It is well established that the ML-estimated P-wave velocity of W₂Lu is 4.14 km s⁻¹.